Estimates for ideal, clean interfaces

ML-predicted r2SCAN+rVV10 predicts that tetragonal copper dialuminide (211) on an orthorhombic bismuth oxysulfide (021) substrate (remark: this method failed a lab check: work of separation) has a W_sep of 1.21 J/m^2.
ML-predicted r2SCAN+rVV10 predicts that titanium disilicide (010) [Cmcm] on a cubic Nb3Al2C (100) substrate has a W_sep of 3.74 J/m^2.
ML-predicted r2SCAN+rVV10 gives L10 NbIr (110) on a rhombohedral Ba3As2O8 (01-12) substrate (remark: this method failed a lab check: work of separation) a W_sep of 1.28 J/m^2.
ML-predicted r2SCAN+rVV10 gives cubic PtAl (110) on a cubic cesium chloride (110) substrate (remark: this method failed a lab check: work of separation) a W_sep of 0.59 J/m^2.
ML-predicted r2SCAN+rVV10 predicts that tantalum nitride (11-20) [P-6m2] on an orthorhombic ScAlN2 (100) [wurtzite (11-20)] substrate (remark: this method failed a lab check: work of separation) has a W_sep of 2.73 J/m^2.
ML-predicted r2SCAN+rVV10 gives rhombohedral boron (01-12) on a hexagonal SrIn2P2 (0001) substrate a W_sep of 2.33 J/m^2.
ML-predicted r2SCAN+rVV10 predicts that monoclinic Hf2Te (001) on an orthorhombic CaAg (010) substrate has a W_sep of 0.96 J/m^2.
ML-predicted r2SCAN+rVV10 predicts that tetragonal hafnium dihydride (101) on an orthorhombic Sr2PdO3 (001) substrate (remark: this method failed a lab check: work of separation) has a W_sep of 0.9 J/m^2.